Machine-learning estimates for known or invented materials (not calculations)

Compound  Space group  System  Method  Result
NiBiSe(100)  P213, No. 198  -  ML-RPBE  E_ads(O) from RPBE 1.56 eV
AuCu3(112)  I4/mmm, No. 139  -  ML-r2SCAN meta-GGA  DFT-r2SCAN CO adsorption energy -0.89 eV
Y8SiGeRh24(211)  P4/m, No. 83  -  an ML model of the study of adsorption in HSE06+D4 (starting from r2SCAN's structures)  ΔE_S* (HSE06+D4) -3.10 eV
Ba2Pt4Al3(001)  Cmce, No. 64  -  ML-r2SCAN meta-GGA  DFT-r2SCAN adsorption energy of atomic fluorine -2.48 eV
La5Ag3(213)  I4/mcm, No. 140  -  ML-RPBE  E_ads(H) from RPBE -0.78 eV
Ba6AlGa2Au15(010)  Pc, No. 7  -  ML-BEEF-vdW, on RPBE's structures  E_ads(H) from BEEF-vdW -0.09 eV
PdRuO4  P2/m  (10-1) surface  ML-RPBE  RPBE adsorption energy of OH 0.98 eV
SnBiAsTe(01-15)  R3m, No. 160  -  ML-RPBE  E_ads(C) from RPBE 4.42 eV
In7Ni3SnPd20  P-6  (21-31) surface  ML-r2SCAN meta-GGA  DFT-r2SCAN adsorption energy of atomic hydrogen -0.69 eV
BaIrSn(10-10)  P-62m, No. 189  -  ML-RPBE  E_ads(S) from RPBE -2.07 eV
Ti5Si5Te4Sb  P4/n  (001) surface  an ML model of the study of adsorption in HSE06 (starting from r2SCAN's structures)  HSE06 adsorption energy of Cl 0.18 eV
Nb3Al2C(110)  P4132, No. 213  -  ML-RPBE  RPBE adsorption energy of OH -1.59 eV